Compound	Method	Remark	W_sep [J/m^2]
Cmcm YGe3(010) on P4/nmm TaMoN(001)	ML-r²SCAN+rVV10	this method failed a lab check	1.98